Estimates for ideal, clean interfaces

[estimated r2SCAN+rVV10] trigonal La2O2S(0001)/orthorhombic PbBr2(100) interface: work of separation = 0.31 J/m²
[estimated r2SCAN+rVV10] P213 RhSi(110) on P3221 SiO2(01-11) (remark: this method failed a lab check: work of separation): work of separation = 1.55 J/m²
[estimated r2SCAN+rVV10] orthorhombic perovskite GdGaO3(001)/cubic BP(110) interface: work of separation = 2.22 J/m²
[estimated r2SCAN+rVV10] Pmmn Ag3Sn(100) on I41/a CaWO4(101) (remark: this method failed a lab check: work of separation): work of separation = 0.49 J/m²
[estimated r2SCAN+rVV10] Sn(100) deposited on Ti-terminated Ti2AlC(0001) (remark: this method has passed no lab check, and failed one on pairs that react): work of separation = 3.4 J/m²
[estimated r2SCAN+rVV10] CsCl-type ErMg(100)/tetragonal TiAlN2(110) [rock salt (100)] interface: work of separation = 2.06 J/m²
[estimated r2SCAN+rVV10] orthorhombic ZrPtGe(100)/tetragonal ThOS(001) interface (remark: this method failed a lab check: work of separation): work of separation = 1.9 J/m²
[estimated r2SCAN+rVV10] cubic PmPo(100)/tetragonal WSi2(101) interface: work of separation = 1.59 J/m²
[estimated r2SCAN+rVV10] hexagonal Zr5Ge3(10-10)/orthorhombic perovskite YScO3(001) interface (remark: this method failed a lab check: work of separation): work of separation = 2.67 J/m²
[estimated r2SCAN+rVV10] orthorhombic Nb2B3(010)/rhombohedral MgAl2Se4(0001) interface (remark: this method failed a lab check: work of separation): work of separation = 1.13 J/m²
[estimated r2SCAN+rVV10] tetragonal Mo3B2(100)/C49 ZrSi2(021) interface: work of separation = 3.95 J/m²
[estimated r2SCAN+rVV10] Al(111) deposited on TiB(210) (remark: this method has passed no lab check, and failed one on pairs that react): work of separation = 3.43 J/m²
[estimated r2SCAN+rVV10] Cmcm Hf3AlN(010) on I41/amd ScVO4(101) (remark: this method failed a lab check: work of separation): work of separation = 3.18 J/m²
[estimated r2SCAN+rVV10] bct In(001)/TiSi2(111) (Fddd) interface: work of separation = 1.31 J/m²
[estimated r2SCAN+rVV10] tetragonal TiAl3(112)/rhombohedral NaHF2(11-20) interface (remark: this method failed a lab check: work of separation): work of separation = 0.76 J/m²
[estimated r2SCAN+rVV10] rutile-type IrO2(100)/orthorhombic FeAl6(100) interface: work of separation = 4.66 J/m²
[estimated r2SCAN+rVV10] Fm-3m Fe3Al(100) on F-43m AlSb(110) (remark: this method failed a lab check: work of separation): work of separation = 2.04 J/m²
[estimated r2SCAN+rVV10] Pnma PdSi(011) on P3221 SiO2(10-10) (remark: this method failed a lab check: work of separation): work of separation = 2.54 J/m²
[estimated r2SCAN+rVV10] tetragonal PbTiO3(100)/orthorhombic YCuS2(100) interface: work of separation = 1.15 J/m²
[estimated r2SCAN+rVV10] cubic PtSn2(110)/rhombohedral perovskite LaCuO3(11-20) interface: work of separation = 1.8 J/m²
[estimated r2SCAN+rVV10] tetragonal MnIr(110)/cubic MgAu(100) interface: work of separation = 3.03 J/m²
[estimated r2SCAN+rVV10] tetragonal MoO2(001)/cubic Sc3InN(100) interface: work of separation = 3.09 J/m²
[estimated r2SCAN+rVV10] Fm-3m LaH2(110) on Fm-3m Mg2Sn(110) (remark: this method failed a lab check: work of separation): work of separation = 1.22 J/m²
[estimated r2SCAN+rVV10] orthorhombic K2PtS2(011)/tetragonal BaTiO3(100) interface: work of separation = 0.61 J/m²
[estimated r2SCAN+rVV10] Cmcm YGe(001) on P-3c1 Mg4Ta2O9(0001) (remark: this method failed a lab check: work of separation): work of separation = 0.99 J/m²
[estimated r2SCAN+rVV10] orthorhombic SrSn(010)/cubic Mo3Si(110) interface: work of separation = 1.79 J/m²
[estimated r2SCAN+rVV10] P2/c ZnWO4(110) on I-42d CaGeN2(100): work of separation = 2.72 J/m²
[estimated r2SCAN+rVV10] P63/mcm Zr5Al3C(10-10) on Amm2 BaTiO3(100) (remark: this method failed a lab check: work of separation): work of separation = 2.42 J/m²
[estimated r2SCAN+rVV10] CoAl(110) deposited on Zr-terminated Zr2SnC(0001) (remark: this method has passed no lab check, and failed one on pairs that react): work of separation = 4.22 J/m²
[estimated r2SCAN+rVV10] B32 LiGa(100)/TiO2(101) (P4_2/mnm) interface (remark: this method failed a lab check: work of separation): work of separation = 1.47 J/m²
[estimated r2SCAN+rVV10] Pbcn FeAl3Si2(110) on Pm-3m RuAl(110): work of separation = 3.63 J/m²
[estimated r2SCAN+rVV10] R-3m Sr2NI(10-14) on I4/mmm Sm2O2Te(103): work of separation = 0.92 J/m²